Estimates, from a fitted model

Columns: ML-estimated Debye temperature [K]; ML-estimated atomic volume Ω [Å³]; ML-estimated highest zone-centre phonon frequency [cm⁻¹]; ML-estimated bulk modulus B [gigapascals]
YCr2Co10, 410 12.57 319 160
BaTeS2, 210 27.6 334 34
CaSnAs, 240 26.7 235 44
CaGe2(BO4)2, 560 10.99 1123 100
CsTm3MnSb4, 170 31.5 206 35
LuAlPd, 240 18.93 300 110
Cs2MgTe2, 120 43.9 236 15
EuNiSi2, 350 17.39 409 100
Cs2Ir3, 110 30.9 267 35
Zr0.99Ti0.01N0.935, 560 12.08 511 230
LuSnRu2, 340 17.11 219 180
P6/mmm DyAl3Pd2, 380 17.40 371 120
LuNi0.68Si2.93In0.2, 430 16.60 412 120
Sm4GaPd, 190 27.0 166 54
Pd2.394Pt0.266Rh5B2, 330 12.54 511 250
Li2Rh3C, 330 12.05 759 160